Estimates, from a fitted model

# ML-estimated bandgap [electronvolts]; ML-estimated atomic volume [Å³]; ML-estimated melting point [kelvin]; ML-estimated thermal conductivity k [W/mK]
CdClGdO2, 4.04 17.02 1682 2.88
AlCeLaO11S2, 4.02 12.89 1326 3.20
Lu0.19Er0.81VO4, 3.69 13.12 2005 6.5
Cs0.2Na0.8I, 5.38 38.7 865 0.79
cubic In5LiTe8 [Fd-3m], 1.01 32.9 959 1.07
Tl2S3 [C2/c], 1.65 25.8 658 0.78
CK2O5, 5.02 15.05 763 1.24
BaMg2N2, 2.32 15.97 1592 4.45